Surrogate-model predictions

the Hf<sub>3</sub>AlN(001)/NdS(100) interface was studied in surrogate r2SCAN+rVV10, where its work of separation (WoS) equals 1.59 J/m^2. Within surrogate r2SCAN+rVV10, the Yb(111)/CaHCl(001) interface (remark: this method failed a lab check: work of separation) is found to have a work of separation (WoS) of 0.34 J/m^2. Zn(0001) on Li3PO4(010) (lithiophosphate structure) was studied in surrogate r2SCAN+rVV10 (remark: this method failed a lab check: a work of adhesion's change between two substrates), where its interfacial cleavage energy equals 0.46 J/m^2. the HfH<sub>2</sub>(101)/Nb<sub>5</sub>Ge<sub>3</sub>(211) interface was studied in surrogate r2SCAN+rVV10, where its work of separation (WoS) equals 2.54 J/m^2. Within surrogate r2SCAN+rVV10, the Ho(0001)/KYS<sub>2</sub>(10-14) interface (remark: this method failed a lab check: work of separation) is found to have a work of separation (WoS) of 1.01 J/m^2. Within surrogate r2SCAN+rVV10, the cubic PbTiO<sub>3</sub>(100)/La<sub>2</sub>O<sub>2</sub>Te(102) interface is found to have a work of separation (WoS) of 1.61 J/m^2. Within surrogate r2SCAN+rVV10, P63/mmc Ti2AlN(10-10) on Fm-3m KBr(100) (remark: this method failed a lab check: work of separation) is found to have a work of separation (WoS) of 0.3 J/m^2. Within surrogate r2SCAN+rVV10, the Pt<sub>3</sub>Ge(112)/Ca<sub>3</sub>BiN(110) interface (remark: this method failed a lab check: work of separation) is found to have a work of separation (WoS) of 2.1 J/m^2. the NbIr(110)/hexagonal MoS<sub>2</sub>(0001) interface was studied in surrogate r2SCAN+rVV10 (remark: this method failed a lab check: work of separation), where its work of separation (WoS) equals 1.83 J/m^2. the TiTc(100)/Sr<sub>3</sub>Ti<sub>2</sub>O<sub>7</sub>(001) interface was studied in surrogate r2SCAN+rVV10 (remark: this method failed a lab check: work of separation), where its work of separation (WoS) equals 1.44 J/m^2. Within surrogate r2SCAN+rVV10, Bi(0001) in contact with α-cristobalite-structured SiO<sub>2</sub>(111) (remark: this method failed a lab check: a work of adhesion's change between two substrates) is found to have an interfacial cleavage energy of 0.3 J/m^2. Within surrogate r2SCAN+rVV10, the SiGe(110)/YScO<sub>3</sub>(001) interface is found to have a work of separation (WoS) of 1.95 J/m^2.